ML-r²SCAN gives orthorhombic La3Zr2Si3Ni2Au8 (space group #65) a reflectance (λ = 450 nm) of 48.4 %.